amorphous SiO₂/HfO₂ interface modified by an oxide layer of 75 at.% La and 25 at.% W on a cation basis
functional: ML-DFT (r2SCAN)
remark: a learned potential made the glass; this method failed a lab check; the HfO2 is largely crystalline
threshold-voltage change (ΔVTH): -0.503 V

amorphous SiO₂/HfO₂ interface modified by an oxide layer of 75 at.% Cs and 25 at.% Sr on a cation basis
functional: ML-DFT (r2SCAN)
remark: a learned potential made the glass; this method failed a lab check; the HfO2 is largely crystalline
threshold-voltage change (ΔVTH): -2.056 V

amorphous SiO₂/HfO₂ interface modified by an oxide layer of 50 at.% Mg and 50 at.% Ti on a cation basis
functional: ML-DFT (r2SCAN)
remark: a learned potential made the glass; this method failed a lab check; the HfO2 is largely crystalline
threshold-voltage change (ΔVTH): -0.180 V

amorphous SiO₂/HfO₂ interface modified by an oxide layer of 75 at.% Sc and 25 at.% B on a cation basis
functional: ML-DFT (r2SCAN)
remark: a learned potential made the glass; this method failed a lab check; the HfO2 is largely crystalline
threshold-voltage change (ΔVTH): -0.127 V

amorphous SiO2/HfO2 with an oxide layer of 75% Ti and 25% Tm
functional: ML-DFT (r2SCAN)
remark: a learned potential made the glass; this method failed a lab check; the HfO2 is largely crystalline
threshold-voltage change (ΔVTH): -0.074 V

amorphous SiO₂/HfO₂ interface modified by an oxide layer of 75 at.% Al and 25 at.% B on a cation basis
functional: ML-DFT (r2SCAN)
remark: a learned potential made the glass; this method failed a lab check; the HfO2 is largely crystalline
threshold-voltage change (ΔVTH): 0.136 V

amorphous SiO₂/HfO₂ interface modified by an oxide layer of 75 at.% Pa and 25 at.% Ta on a cation basis
functional: ML-DFT (r2SCAN)
remark: a learned potential made the glass; this method failed a lab check; the HfO2 is largely crystalline
threshold-voltage change (ΔVTH): -0.207 V

amorphous SiO₂/HfO₂ interface modified by an oxide layer of 75 at.% Sc and 25 at.% W on a cation basis
functional: ML-DFT (r2SCAN)
remark: a learned potential made the glass; this method failed a lab check; the HfO2 is largely crystalline
threshold-voltage change (ΔVTH): -0.123 V

a-SiO₂/(Mo,Tl)Ox/a-HfO₂ (interlayer with Mo:Tl = 50:50 and 3.6×10¹⁴ cations cm⁻²)
functional: ML-DFT (r2SCAN)
remark: a learned potential made the glass; this method failed a lab check; the HfO2 is largely crystalline
threshold-voltage change (ΔVTH): -0.777 V

amorphous SiO₂/HfO₂ interface modified by an oxide layer of 75 at.% P and 25 at.% Sn on a cation basis
functional: ML-DFT (r2SCAN)
remark: a learned potential made the glass; this method failed a lab check; the HfO2 is largely crystalline
threshold-voltage change (ΔVTH): -0.425 V

amorphous SiO₂/HfO₂ interface modified by an oxide layer of 75 at.% Al and 25 at.% Hg on a cation basis
functional: ML-DFT (r2SCAN)
remark: a learned potential made the glass; this method failed a lab check; the HfO2 is largely crystalline
threshold-voltage change (ΔVTH): -0.336 V

amorphous SiO2/HfO2 with an oxide layer of 75% Ti and 25% Sr
functional: ML-DFT (r2SCAN)
remark: a learned potential made the glass; this method failed a lab check; the HfO2 is largely crystalline
threshold-voltage change (ΔVTH): -0.395 V

amorphous SiO₂/HfO₂ interface modified by an oxide layer of 75 at.% Dy and 25 at.% Y on a cation basis
functional: ML-DFT (r2SCAN)
remark: a learned potential made the glass; this method failed a lab check; the HfO2 is largely crystalline
threshold-voltage change (ΔVTH): -0.388 V

amorphous SiO2/HfO2 with an oxide layer of 75% Y and 25% Ac
functional: ML-DFT (r2SCAN)
remark: a learned potential made the glass; this method failed a lab check; the HfO2 is largely crystalline
threshold-voltage change (ΔVTH): -0.459 V

amorphous SiO2/HfO2 with an oxide layer of Ho
functional: ML-DFT (r2SCAN)
remark: a learned potential made the glass; this method failed a lab check; the HfO2 is largely crystalline
threshold-voltage change (ΔVTH): -0.340 V

amorphous SiO2/HfO2 with an oxide layer of 75% Lu and 25% Pm
functional: ML-DFT (r2SCAN)
remark: a learned potential made the glass; this method failed a lab check; the HfO2 is largely crystalline
threshold-voltage change (ΔVTH): -0.315 V

amorphous SiO₂/HfO₂ interface modified by an oxide layer of 75 at.% Cs and 25 at.% Po on a cation basis
functional: ML-DFT (r2SCAN)
remark: a learned potential made the glass; this method failed a lab check; the HfO2 is largely crystalline
threshold-voltage change (ΔVTH): -1.936 V

amorphous SiO₂/HfO₂ interface modified by an oxide layer of 50 at.% Ce and 50 at.% Ac on a cation basis
functional: ML-DFT (r2SCAN)
remark: a learned potential made the glass; this method failed a lab check; the HfO2 is largely crystalline
threshold-voltage change (ΔVTH): -0.539 V

amorphous SiO2/HfO2 with an oxide layer of 50% Pr and 50% Ta
functional: ML-DFT (r2SCAN)
remark: a learned potential made the glass; this method failed a lab check; the HfO2 is largely crystalline
threshold-voltage change (ΔVTH): -0.326 V

amorphous SiO₂/HfO₂ interface modified by an oxide layer of 50 at.% Ba and 50 at.% Pm on a cation basis
functional: ML-DFT (r2SCAN)
remark: a learned potential made the glass; this method failed a lab check; the HfO2 is largely crystalline
threshold-voltage change (ΔVTH): -1.023 V

amorphous SiO2/HfO2 with an oxide layer of V
functional: ML-DFT (r2SCAN)
remark: a learned potential made the glass; this method failed a lab check; the HfO2 is largely crystalline
threshold-voltage change (ΔVTH): -0.233 V

amorphous SiO₂/HfO₂ interface modified by an oxide layer of 75 at.% Dy and 25 at.% Tb on a cation basis
functional: ML-DFT (r2SCAN)
remark: a learned potential made the glass; this method failed a lab check; the HfO2 is largely crystalline
threshold-voltage change (ΔVTH): -0.394 V

amorphous SiO₂/HfO₂ interface modified by an oxide layer of 75 at.% Cs and 25 at.% Li on a cation basis
functional: ML-DFT (r2SCAN)
remark: a learned potential made the glass; this method failed a lab check; the HfO2 is largely crystalline
threshold-voltage change (ΔVTH): -2.052 V